Estimated by a model fitted to DFT

Task: estimate the surrogate r2SCAN+rVV10 result for the Pnma CaZrO3(100)/Pnnm OsSb2(110) interface.
Answer: ideal work of separation (W_sep) 0.65 J/m^2

Task: estimate the surrogate r2SCAN+rVV10 result for the Fm-3m NaF(100)/I4/mmm SrO2(001) interface.
Answer: ideal work of separation (W_sep) 0.35 J/m^2